Surrogate-model predictions for known or invented materials (not calculations):

We ran ML-DFT (r2SCAN) on K2CuAsS4 in Fddd (at 300 K) and found that its lattice thermal conductivity without isotope scattering is 0.7 W m-1 K-1.

When SrSnTeO6 in P312 is calculated with ML-DFT (r2SCAN), the direction-averaged phonon thermal conductivity of the isotopically pure crystal at 300 K from the Boltzmann transport equation with r2SCAN is 8 W m-1 K-1.

We ran ML-DFT (r2SCAN) on SrPb3Se4 in I4/mmm (evaluated at temperature T = 300 K) and found that its lattice thermal conductivity without isotope scattering is 1.5 W m-1 K-1.

When Cs2InAlSe4 in C2/c (temperature: 300) is calculated with ML-DFT (r2SCAN), the direction-averaged phonon thermal conductivity of the isotopically pure crystal at 300 K from the Boltzmann transport equation with r2SCAN is 0.3 W m-1 K-1.

When SrCaInAgF12 in C2 (at 300 K) is calculated with ML-DFT (r2SCAN), the lattice thermal conductivity without isotope scattering is 0.8 W m-1 K-1.

We ran ML-r2SCAN+rVV10 on Tl3PbZrTe4I in P41 (temperature: 300) and found that its direction-averaged phonon thermal conductivity of the isotopically pure crystal at 300 K from the Boltzmann transport equation with r2SCAN is 0.4 W m-1 K-1.

We ran ML-DFT (r2SCAN) on Sr2DyNbO6 in P21/c (temperature: 300) and found that its direction-averaged phonon thermal conductivity of the isotopically pure crystal at 300 K from the Boltzmann transport equation with r2SCAN is 2.7 W m-1 K-1.

When AgTeSiSe3 in Cc is calculated with ML-r2SCAN+rVV10, the direction-averaged phonon thermal conductivity of the isotopically pure crystal at 300 K from the Boltzmann transport equation with r2SCAN is 0.5 W m-1 K-1.